A fitted model's guesses for known or invented materials (not simulated directly).

ML-r2SCAN+rVV10 run on a-Si0.81Hf0.08Zr0.06B0.05O1.247N0.485 (remark: a learned potential made the glass) finished: average coordination number of the cations = 4.13
ML-r2SCAN+rVV10 run on a-(Al2O3)0.471(La2O3)0.21(SnO2)0.319 (remark: a learned potential made the glass) finished: average coordination number of the cations = 5.36
ML-r2SCAN+rVV10 run on a-(TeO2)0.6(Y2O3)0.176(SrO)0.224 (remark: a learned potential made the glass) finished: average coordination number of the cations = 5.24
ML-r2SCAN+rVV10 run on amorphous Sn66Al18Ge16 oxide (remark: a learned potential made the glass) finished: average coordination number of the cations = 5.52
ML-r2SCAN+rVV10 run on a-(SiO2)0.964(Na2O)0.036 (remark: a learned potential made the glass) finished: average coordination number of the cations = 4.09
ML-r2SCAN+rVV10 run on a-(Al2O3)0.307(SiO2)0.588(ZrO2)0.105 (remark: a learned potential made the glass) finished: average coordination number of the cations = 4.34
ML-r2SCAN+rVV10 run on amorphous Sr86Co14 oxide (remark: a learned potential made the glass) finished: average coordination number of the cations = 5.41
ML-r2SCAN+rVV10 run on a-(SiO2)0.631(Bi2O3)0.19(HfO2)0.179 (remark: a learned potential made the glass) finished: average coordination number of the cations = 4.63
ML-r2SCAN+rVV10 run on amorphous Te88Mg12 oxide (remark: a learned potential made the glass) finished: average coordination number of the cations = 4.16
ML-r2SCAN+rVV10 run on amorphous Ni43Si35Hf22 oxide (remark: a learned potential made the glass) finished: average coordination number of the cations = 4.78
ML-r2SCAN+rVV10 run on a-La0.73Zr0.15Si0.12O0.75N0.59 (remark: a learned potential made the glass) finished: average coordination number of the cations = 5.73
ML-r2SCAN+rVV10 run on a-Zr0.65Ba0.2Hf0.15O1.158N0.428 (remark: a learned potential made the glass) finished: average coordination number of the cations = 6.16